Estimated by a model fitted to DFT

wurtzite AlN, As_Al substitutional defect next to a vacancy left by a missing N atom
functional: estimated HSE06
remark: shallow levels aren't counted
+2/+1 level, VBM-referenced: 2.31 eV

monoclinic HfO2, F_O-Nb_Hf complex
functional: ML-predicted HSE06
remark: shallow levels aren't counted
ε(0/-2) − E_V: 5.67 eV